Estimates only: a machine-learned model predicted what each named method would give, and no value below is a calculation or measurement. Some random noise has been added.

The estimated r2SCAN+rVV10 result for the relaxed work of adhesion of an overlayer of TiAl(101) on TaB(111) with Mg at 0.38 monolayer coverage at the buried interface (remark: this method has passed no lab check, and failed one on pairs that react) is 2.0 J/m2.
In the estimated HSE description of a chromium–calcium defect pair (Cr_Ge–Ca_Ge) in zinc-blende Si0.5Ge0.5 (atomically ordered alloy), the binding energy of the complex (neutral pair from neutral constituents, positive if bound) is 0.9 eV.
For a gallium–carbon defect pair (Ga<sub>Y</sub>–C<sub>i</sub>) in cubic yttrium(III) oxide, we find the estimated HSE association energy for neutral defects (energy released on pairing) to be 1.8 eV.
The binding energy (drop in energy from two distant neutral defects to one neutral pair) for the centre in monolayer WSe2 resulting from the capture of an adsorbed Sc atom by the V_Se defect, according to estimated HSE, is 3.6 eV.
In the estimated HSE description of the (As_O + Ru_i) complex in cassiterite (O2Sn), the binding energy of the complex for neutral defects (positive means attraction) is 2.0 eV.
The entry for Ni(111) on rock salt-structured TaN(001) with 9.4 O atoms per square nanometre where the two meet (remark: not checked against measurements) records the estimated r²SCAN relaxed adhesion energy (work per area to split the interface, minimized over which surface keeps the impurity) as 1.26 J/m2.
Estimated HSE puts the incremental interstitial binding energy for a single Nb interstitial held at the dopant-decorated vacancy Sb2V in Si-I (remark: all defects neutral) at 2.6 eV.
We consider the Ir(001)/NaF(001) interface after the addition of S at 0.62 monolayer coverage (remark: not checked against measurements), for which the estimated r²SCAN relaxed separation work is 0.17 J/m2.
Based on estimated r²SCAN, the interfacial segregation energy (energy at the preferred interface site, taking the semiconductor interior as zero) for a substitutional N atom at the plane of contact between Bi and Si(001) (remark: an idealized interface) is estimated at about -1.66 eV.
If you need the interfacial work of separation for Au(111) on TaSi2(11-21) with 2/3 ML of B where the two meet (remark: not checked against measurements), estimated r²SCAN gives 1.79 J/m2.
Property: segregation energy per dopant atom; system: a single Ga atom replacing Ge at an interface site in the a-HfO2/Ge(001) stack (remark: an idealized interface; a learned potential made the glass); estimated r²SCAN value: -0.3 eV.
The value we adopt for the estimated HSE pairing energy for neutral defects (positive if bound) of the complex formed by a cobalt atom occupying an indium lattice site and an indium vacancy defect in zinc blende indium phosphide is about 0.59 eV.
